Calculated results with some random noise added

## orthorhombic disilicon dinitride oxide, diffusion of interstitial chlorine, charge state -1
approximate DFT (r2SCAN) results
migration barrier (along [0 0 1]): 0.54 eV

## ordered Hf<sub>0.5</sub>Zr<sub>0.5</sub>O<sub>2</sub> (space group #7), complex formed by a substitutional aluminum impurity at the hafnium site and a substitutional aluminum impurity at the hafnium site, long-range-ordered alloy
approximate hybrid DFT (HSE06) results
binding energy (positive if they attract) (Fermi level at mid-gap): -0.13 eV

## alpha-germanium, carbon-vacancy complex
approximate hybrid DFT (HSE06) results
binding energy (positive if they attract) (C_Ge(0) + v_Ge(-2) → C_Ge–v_Ge(-2)): 0.15 eV

## monoclinic ZrO2 (space group P21/c), Sr on Zr's site next to Ti on Zr's site
approximate hybrid DFT (HSE06) results
binding energy (positive if they attract) (Sr_Zr(-2) + Ti_Zr(-1) → Sr_Zr–Ti_Zr(-3)): -0.05 eV

## low quartz (silicon(IV) oxide), complex formed by a substitutional boron impurity at the silicon site and an interstitial potassium atom
approximate hybrid DFT (HSE06) results
transition level above valence band (+1/0): 1.21 eV

## anatase titanium(IV) oxide, diffusion of oxygen-site fluorine via oxygen vacancies, charge state +3
approximate DFT (r2SCAN) results
remark: The guest and the vacancy have formal charges of one sign, so they may repel, and be kept together only by the definition; The lowest form's or the saddle's largest moves, in the smaller cell and then in HSE06, add up to over 0.8 Å, so HSE06's value is less sure
migration barrier (in all three dimensions): 1.58 eV

## rutile tin(IV) oxide, complex formed by a substitutional gallium impurity at the tin site and a substitutional indium impurity at the tin site
approximate hybrid DFT (HSE06) results
binding energy (positive if they attract) (Fermi level at mid-gap): -0.19 eV

## zinc-blende gallium monoarsenide, complex formed by a substitutional oxygen impurity at the arsenic site and a substitutional selenium impurity at the arsenic site
approximate hybrid DFT (HSE06) results
remark: the host may rearrange around O_As–Se_As(0)
binding energy (positive if they attract) (between neutral defects): 1.03 eV

## hexagonal La2O3 (space group P-3m1), F on O's site next to interstitial O
approximate hybrid DFT (HSE06) results
remark: the host may rearrange around F_O–O_i(+1); F_O–O_i(-1) has rearranged away from the named sites
transition level above valence band (+1/-1): 1.11 eV

## cuprite (red copper oxide), complex formed by a substitutional magnesium impurity at the copper site and a substitutional sodium impurity at the copper site
approximate hybrid DFT (HSE06) results
remark: the host may rearrange around Mg_Cu–Na_Cu(0)
binding energy (positive if they attract) (between neutral defects): 0.18 eV

## wurtzite gallium mononitride (space group #186), complex formed by a missing gallium atom and an interstitial fluorine atom
approximate hybrid DFT (HSE06) results
remark: v_Ga–F_i can rearrange into a lower defect
transition level above valence band (-1/-2): 1.97 eV

## polar orthorhombic hafnium(IV) oxide, diffusion of interstitial beryllium, charge state +2
approximate DFT (r2SCAN) results
migration barrier (along [0 0 1]): 0.58 eV

## monoclinic gallium sesquioxide, complex formed by a substitutional aluminum impurity at the gallium site and a substitutional iron impurity at the gallium site
approximate hybrid DFT (HSE06) results
binding energy (positive if they attract) (Fermi level at the conduction band's bottom): 0.19 eV

## alpha-aluminum(III) oxide (space group #167), complex formed by a substitutional magnesium impurity at the aluminum site and a substitutional silicon impurity at the aluminum site
approximate hybrid DFT (HSE06) results
transition level below conduction band (+1/0): 7.74 eV

## rhombohedral LaAlO3 (space group R-3c), Ca on La's site next to interstitial H
approximate hybrid DFT (HSE06) results
binding energy (positive if they attract) (between neutral defects): 5.1 eV

## 3C-SiC (space group F-43m), vacancy of Si next to a vacancy of Si
approximate hybrid DFT (HSE06) results
remark: v_Si–v_Si(0) can rearrange into a lower defect; v_Si can rearrange into a lower defect
binding energy (positive if they attract) (v_Si(0) + v_Si(0) → v_Si–v_Si(0)): 0.16 eV

## diamond (carbon), tin-vacancy complex
approximate hybrid DFT (HSE06) results
binding energy (positive if they attract) (Sn_C(0) + v_C(-2) → Sn_C–v_C(-2)): 11.4 eV

## h-boron nitride, complex formed by a substitutional aluminum impurity at the boron site and a substitutional aluminum impurity at the boron site
approximate hybrid DFT (HSE06) results
remark: Al_B–Al_B(-1) has rearranged away from the named sites
binding energy (positive if they attract) (Al_B(-1) + Al_B(0) → Al_B–Al_B(-1)): 1.29 eV

## wurtzite aluminium nitride, complex formed by a substitutional beryllium impurity at the aluminum site and a substitutional zirconium impurity at the aluminum site
approximate hybrid DFT (HSE06) results
remark: at or just beyond a band edge in HSE06
transition level above valence band (-1/-2): 6.3 eV

## indium gallium zinc oxide (space group #10), complex formed by a substitutional nitrogen impurity at the oxygen site and a zinc antisite on the gallium site, long-range-ordered alloy
approximate hybrid DFT (HSE06) results
remark: the host may rearrange around N_O–Zn_Ga(+2)
transition level above valence band (+2/-1): 1.1 eV

## zinc-blende Si<sub>0.5</sub>Ge<sub>0.5</sub> (space group #216), complex formed by a missing germanium atom and an interstitial fluorine atom, long-range-ordered alloy
approximate hybrid DFT (HSE06) results
remark: v_Ge–F_i(+1) can rearrange into a lower defect; v_Ge–F_i can rearrange into a lower defect; v_Ge(0) can rearrange into a lower defect; F_i(+1) can rearrange into a lower defect; F_i can rearrange into a lower defect
binding energy (positive if they attract) (v_Ge(0) + F_i(+1) → v_Ge–F_i(+1)): 2.37 eV

## 2H-moly disulfide (space group #194), complex formed by a substitutional rhenium impurity at the molybdenum site and a missing molybdenum atom
approximate hybrid DFT (HSE06) results
remark: the donor level of Re_Mo is probably too deep
binding energy (positive if they attract) (Fermi level at mid-gap): 0.73 eV

## wurtzite ZnO (space group P63mc), Li on Zn's site next to a vacancy of Zn
approximate hybrid DFT (HSE06) results
transition level above valence band (-1/-2): 0.74 eV

## SnO (space group P4/nmm), C migration by the vacancy mechanism, tetragonal, on O's site, paired with a vacancy of O, charge 0
approximate DFT (r2SCAN) results
migration barrier (within the (0 0 1) plane): 0.99 eV